A fitted model's guesses for possibly hypothetical materials (not calculations)

compound, space group, method, result
lanthanum nickel hafnium oxide (La2NiHfO6), P21/c, ML-DFT-r2SCAN, static k value 24.2
SmAl20GeRh6, P-31m, ML-DFT-r2SCAN, compression modulus 126 GPa